At the ML-r2SCAN+rVV10 with HSE06 band edges level, monolayer BiOBr on Ir(110) (remark: this method failed a lab check) shows an electron barrier of -0.42 eV. According to ML-r2SCAN+rVV10 with HSE06 band edges, ML h-BN in contact with NiAl (110) (remark: this method failed a lab check) has an electron barrier of 3.43 eV. At the ML-r2SCAN+rVV10 with HSE06 band edges level, ML SnS2 in contact with Rh (110) (remark: this method failed a lab check) shows an electron barrier of 0.61 eV. At the ML-r2SCAN+rVV10 with HSE06 band edges level, ML PtSe2 in contact with Td-MoTe2 (remark: this method failed a lab check) shows an electron barrier of 0.81 eV. According to ML-r2SCAN+rVV10 with HSE06 band edges, ML SnS2 in contact with Fe (110) (remark: this method failed a lab check) has an electron barrier of 0.78 eV. According to ML-r2SCAN+rVV10 with HSE06 band edges, ML WSe2 in contact with Ag (111) (remark: this method failed a lab check) has an electron barrier of 0.53 eV. At the ML-r2SCAN+rVV10 with HSE06 band edges level, ML GaSe in contact with Pd (100) (remark: this method failed a lab check) shows an electron barrier of 1.20 eV. At the ML-r2SCAN+rVV10 with HSE06 band edges level, ML α-In2Se3 (octahedral In down) in contact with Mo (110) (remark: this method failed a lab check) shows an electron barrier of 0.19 eV.